Approximate values from a learned model (not calculations):

ML-r2SCAN with HSE06 band edges run on Hf3Ge2 on diamond(110) (remark: this method failed a lab check) finished: Schottky barrier height for electrons = 4.3 eV
ML-r2SCAN with HSE06 band edges run on ScNi2 on diamond(001) (remark: this method failed a lab check) finished: Schottky barrier height for electrons = 4.0 eV
ML-r2SCAN with HSE06 band edges run on RuB2 deposited on 6H-SiC(0001) (remark: this method failed a lab check) finished: Schottky barrier height for electrons = 1.3 eV
ML-r2SCAN with HSE06 band edges run on Ni2In3 on Si(001), with segregated B (remark: this method failed a lab check) finished: Schottky barrier height for electrons = 0.7 eV
ML-r2SCAN with HSE06 band edges run on VPt on GaSb(110) (remark: this method failed a lab check) finished: Schottky barrier height for electrons = 0.4 eV
ML-r2SCAN with HSE06 band edges run on ErBi on AlN(0001) (remark: this method failed a lab check; 4f levels left out) finished: Schottky barrier height for electrons = 2.3 eV
ML-r2SCAN with HSE06 band edges run on VSb2 deposited on GaP(001) (remark: this method failed a lab check) finished: Schottky barrier height for electrons = 1.3 eV
ML-r2SCAN with HSE06 band edges run on LaCu2 deposited on 6H-SiC(0001) (remark: this method failed a lab check) finished: Schottky barrier height for electrons = 1.0 eV
ML-r2SCAN with HSE06 band edges run on TiPt8 deposited on SiGe(110) (remark: this method failed a lab check) finished: Schottky barrier height for electrons = 0.8 eV
ML-r2SCAN with HSE06 band edges run on MgY on AlN(10-10) (remark: this method failed a lab check) finished: Schottky barrier height for electrons = 2.5 eV
ML-r2SCAN with HSE06 band edges run on HfC deposited on AlP(001) (remark: this method failed a lab check) finished: Schottky barrier height for electrons = 0.4 eV
ML-r2SCAN with HSE06 band edges run on ZrGa deposited on CdTe(001) (remark: this method failed a lab check) finished: Schottky barrier height for electrons = 0.5 eV
ML-r2SCAN with HSE06 band edges run on TiC deposited on c-BN(001) (remark: this method failed a lab check) finished: Schottky barrier height for electrons = 2.5 eV
ML-r2SCAN with HSE06 band edges run on HfRh3 deposited on H-terminated diamond(111) (remark: this method failed a lab check) finished: Schottky barrier height for electrons = 4.4 eV
ML-r2SCAN with HSE06 band edges run on HfC deposited on SiGe(110) (remark: this method failed a lab check) finished: Schottky barrier height for electrons = 0.6 eV
ML-r2SCAN with HSE06 band edges run on HfW2 deposited on Si(111) (remark: this method failed a lab check) finished: Schottky barrier height for electrons = 0.3 eV
ML-r2SCAN with HSE06 band edges run on NbIr3 deposited on diamond(110) (remark: this method failed a lab check) finished: Schottky barrier height for electrons = 4.3 eV
ML-r2SCAN with HSE06 band edges run on Nb2AlC deposited on GaN(0001) (remark: this method failed a lab check) finished: Schottky barrier height for electrons = 0.8 eV
ML-r2SCAN with HSE06 band edges run on YPb2 deposited on 4H-SiC(0001) (remark: this method failed a lab check) finished: Schottky barrier height for electrons = 1.4 eV
ML-r2SCAN with HSE06 band edges run on Ca5Si3 on ZnO(10-10) (remark: this method failed a lab check) finished: Schottky barrier height for electrons = -0.2 eV
ML-r2SCAN with HSE06 band edges run on Nb6C5 on InGaP2(001) (remark: this method failed a lab check) finished: Schottky barrier height for electrons = 0.7 eV
ML-r2SCAN with HSE06 band edges run on YAs deposited on AlGaN2(10-10) (remark: this method failed a lab check) finished: Schottky barrier height for electrons = 1.9 eV
ML-r2SCAN with HSE06 band edges run on TiNi on H-terminated diamond(110) (remark: this method failed a lab check) finished: Schottky barrier height for electrons = 4.8 eV
ML-r2SCAN with HSE06 band edges run on Rh2Sn deposited on ZnO(000-1) (remark: this method failed a lab check) finished: Schottky barrier height for electrons = 0.3 eV